Surrogate-model predictions

- Fm-3m Au(111)/F-43m ScNiBi(110) interface: ML-r2SCAN+rVV10 (remark: this method failed a lab check: work of separation) work of separation per unit area 2 J/m^2
- R-3m Bi(0001)/P-3m1 AgScSe₂(0001) interface: ML-r2SCAN+rVV10 (remark: this method failed a lab check: work of separation) work of separation per unit area 0.7 J/m^2
- Pm-3m VTc(111)/Pm-3m ThTe(111) interface: ML-r2SCAN+rVV10 work of separation per unit area 3.7 J/m^2
- P6₃/mmc V₂AlC(0001)/Cmc2₁ WP₂(021) interface: ML-r2SCAN+rVV10 work of separation per unit area 3.8 J/m^2
- P6₃/mmc RhTe(10-11)/Fm-3m ZrN(100) interface: ML-r2SCAN+rVV10 work of separation per unit area 2.4 J/m^2
- P4/mmm CoPt(100)/Pnma Ru₂Si(010) interface: ML-r2SCAN+rVV10 work of separation per unit area 4.3 J/m^2
- I4/m Ba₂CaWO₆(001)/C2/m Ga₂O₃(100) interface: ML-r2SCAN+rVV10 work of separation per unit area 1.5 J/m^2
- Fm-3m Ni(100) on P4132 Mo3Al2C(100): ML-r2SCAN+rVV10 work of separation per unit area 4.7 J/m^2
- V(110) on Ta2C(01−11) (anti-CdI2 structure): ML-r2SCAN+rVV10 (remark: this method has passed no lab check, and failed one on pairs that react) interface separation energy 4.8 J/m^2
- Fd-3m LaNi2(110) on P63/mmc MnBi(10-10): ML-r2SCAN+rVV10 work of separation per unit area 2 J/m^2
- P-3m1 MgAl2C2(10-11) on Fm-3m NaF(100): ML-r2SCAN+rVV10 work of separation per unit area 1 J/m^2
- I4/mmm Pa(101)/Fm-3m HfC(100) interface: ML-r2SCAN+rVV10 work of separation per unit area 3.4 J/m^2
- Pnma TiSi(210)/P4/nmm TaMoN(001) interface: ML-r2SCAN+rVV10 work of separation per unit area 1.6 J/m^2
- Fm-3m Xe(110) on Fd-3m Ca2Nb2O7(110): ML-r2SCAN+rVV10 work of separation per unit area 0.2 J/m^2
- P-4m2 InGaP2(112) [zincblende (110)] on Fm-3m NaBr(110): ML-r2SCAN+rVV10 work of separation per unit area 0.6 J/m^2
- P63/mmc Ho(0001) on Pbcn Mo2C(010): ML-r2SCAN+rVV10 work of separation per unit area 4.1 J/m^2
- Cmcm ScGe(111)/Pm-3m PrHg(100) interface: ML-r2SCAN+rVV10 work of separation per unit area 1.9 J/m^2
- Pm-3m ZrRh₃(100)/F-43m AlAs(100) interface: ML-r2SCAN+rVV10 (remark: this method failed a lab check: work of separation) work of separation per unit area 3.8 J/m^2
- Pm-3m SrTiO₃(100)/I-42d ZnGeAs₂(110) interface: ML-r2SCAN+rVV10 work of separation per unit area 0.6 J/m^2
- Fm-3m ThN(110) on I41/amd WB(001): ML-r2SCAN+rVV10 work of separation per unit area 2.6 J/m^2
- Pm-3m ScF3(110) on I-42d CuInSe2(110): ML-r2SCAN+rVV10 work of separation per unit area 0.8 J/m^2
- P4/mmm FePt(001)/I4/mcm Ta₂Si(101) interface: ML-r2SCAN+rVV10 work of separation per unit area 4.5 J/m^2
- Pm-3n Nb3Pt(111) on C2221 Y3TaO7(110): ML-r2SCAN+rVV10 (remark: this method failed a lab check: work of separation) work of separation per unit area 2.4 J/m^2
- P4/mmm TiAl(110)/Pnma CaSnO₃(100) interface: ML-r2SCAN+rVV10 (remark: this method failed a lab check: work of separation) work of separation per unit area 3.1 J/m^2
- Pnma Cr₃C₂(100)/Pm-3m Pd₃Sn(110) interface: ML-r2SCAN+rVV10 work of separation per unit area 3.7 J/m^2
- Pm-3m TmTl(110) on I-42d ZnSnAs2(110): ML-r2SCAN+rVV10 (remark: this method failed a lab check: work of separation) work of separation per unit area 1.6 J/m^2
- R-3m Y₂C(10-14)/R-3c NdAlO₃(01-12) interface: ML-r2SCAN+rVV10 (remark: this method failed a lab check: work of separation) work of separation per unit area 1.6 J/m^2
- P4₂/mnm MoO₂(101)/I4/mmm Hf₃Te₂(001) interface: ML-r2SCAN+rVV10 work of separation per unit area 0.6 J/m^2
- Pbcn Mo₂C(010)/Pm-3m LuMg(111) interface: ML-r2SCAN+rVV10 work of separation per unit area 4 J/m^2
- Fm-3m Fe₃Al(110)/Pm-3m SrTl(111) interface: ML-r2SCAN+rVV10 work of separation per unit area 1.9 J/m^2
- Fm-3m Au(100)/P4/mmm CoPt(001) interface: ML-r2SCAN+rVV10 work of separation per unit area 3.5 J/m^2
- V(110) on Ta-ended Ta2B(001) (CuAl2 structure): ML-r2SCAN+rVV10 (remark: this method has passed no lab check, and failed one on pairs that react) interface separation energy 5 J/m^2